Surrogate-model predictions

When Mo(110) on KMgF3(110) (cubic perovskite structure) is calculated with estimated r2SCAN+rVV10 (remark: this method failed a lab check: a work of adhesion's change between two substrates), the separation work is 0.73 J/m².
When a film of AuSn(0001) on Nb₅N₆(0001) is calculated with estimated r2SCAN+rVV10, the ideal work of separation (W_sep) is 1.97 J/m².
When I41md NbP(103) on Fd-3m LuRh2(110) is calculated with estimated r2SCAN+rVV10, the ideal work of separation (W_sep) is 3.53 J/m².
When a film of Ag(100) on LiF(100) is calculated with estimated r2SCAN+rVV10 (remark: this method failed a lab check: work of separation), the ideal work of separation (W_sep) is 0.45 J/m².